# Neural-network predictions for possibly hypothetical materials (not first-principles results)

Calculations on Ac2MgGeO6 (C2/m) with ML-HSE06 yield a predicted band gap of 5.75 eV. With ML-HSE06, we obtain for C2O2Br4 (P2_1/c, No. 14) a predicted band gap of 5.03 eV.